# Neural-network predictions for possibly hypothetical materials (not simulated directly)

CuRhTaO6 (P42nm) / ML-r²SCAN+U / estimated least direct gap 0.33 eV